Surrogate-model predictions

At the ML-estimated r2SCAN+rVV10 level, Imm2 Cu2GeTe3(101) on Fd-3m C(111) (remark: this method failed a lab check: work of separation) shows a work of separation of 2.75 J m-2.
At the ML-estimated r2SCAN+rVV10 level, the Ti₅Te₄(110)/NiCl₂(0001) interface (remark: this method failed a lab check: work of separation) shows a work of separation of 0.3 J m-2.